Approximate values: calculated results with some random noise added.

The value we adopt for the approximate r2SCAN ΔEm for 3D migration of V_{Si}-mediated N_{Si} diffusion in 3C-SiC (F-43m, 1+ charge state, unpaired electrons: 2) (remark: In r2SCAN a form with the empty site further from the guest, or the host further rearranged, lies up to 0.4 eV below the lowest compact form; In r2SCAN the search met a form with two or more host atoms on other elements' sites, 6.0 eV under the path's top; The r2SCAN search in 128 sites also met a path whose top is at only about 4.5 eV) is about 6.02 eV.
We consider S_{i} migration in rhombohedral YOF (R-3m, 2+ charge state) (remark: In r2SCAN a form with the displaced host atom further from the guest, or the host further rearranged, lies up to 0.6 eV below the lowest compact form; In r2SCAN the search met a form with two or more host atoms on other elements' sites, 2.3 eV under the path's top), for which the approximate r2SCAN migration barrier within the (0 0 1) plane is about 1.54 eV.
The approximate r2SCAN data give the E_mig along [0 0 1] for Pd_{i} migration in rutile GeO2 (P4_2/mnm, neutral charge state) as 0.5 eV.
For a system consisting of Zn_{i} migration in rhombohedral LaAlO3 (R-3c, 2+ charge state), the approximate r2SCAN ΔEm for 3D migration is about 0.92 eV.
Estimated ΔEm for 3D migration for La migration by the interstitial mechanism in Y2O3 (Ia-3, bixbyite, charge +3) (approximate HSE06): about 1.89 eV.
The approximate HSE06 ΔEm for 3D migration for Mo_{i} migration in zinc-blende BAs (F-43m, 1+ charge state, unpaired electrons: 1) (remark: If the spin changes on the way, to 3 unpaired electrons, the barrier in r2SCAN could be as low as 3.10 eV; If the spin changes on the way, to 3 unpaired electrons, the barrier in HSE06 could be as low as 3.05 eV) is 3.51 eV.
As for Ar_{i} migration in rutile SnO2 (P4_2/mnm, neutral charge state), the E_mig along [0 0 1] with approximate HSE06 comes out at about 0.56 eV.
The approximate HSE06 data give the ΔEm for 3D migration for V_{In}-mediated Mg_{In} diffusion in zinc-blende InP (F-43m, 4- charge state) (remark: The guest and the vacancy have formal charges of one sign, so they may repel, and be kept together only by the definition; In r2SCAN a form with the empty site further from the guest, or the host further rearranged, lies up to 0.2 eV below the lowest compact form) as 1.8 eV.
In approximate HSE06, the migration barrier within the (0 0 1) plane associated with Br_{i} migration in ordered zinc-blende InGaAs2 (P-4m2, 1- charge state) is 1.18 eV.
The approximate r2SCAN result for the ΔEm for 3D migration of As_{i} migration in zinc-blende CdTe (F-43m, 1- charge state) is about 0.7 eV.
Approximate r2SCAN | V_{Pt}-mediated Cr_{Pt} diffusion in fcc Pt (Fm-3m) (remark: In r2SCAN the guest polarises the host, so that the supercell has 14 Bohr magnetons at the lowest form, and 8 at the saddle) | ΔEm for 3D migration | 1.14 eV
Density functional theory with approximate r2SCAN puts the ΔEm for 3D migration for V_{Au}-mediated Al_{Au} diffusion in fcc Au (Fm-3m) at about 0.16 eV.
This section concerns V_{Y}-mediated Ti_{Y} diffusion in bixbyite Y2O3 (Ia-3, 2- charge state), whose ΔEm for 3D migration in approximate r2SCAN is 2.23 eV.
